Machine-learning estimates for possibly hypothetical materials:

compound & symmetry & theory & E$_{form}$ (SOC) [eV per atom] \\
\hline
Y$_6$SbSe$_5$ & C2/m, No. 12 & ML-r²SCAN+rVV10 & -1.97 \\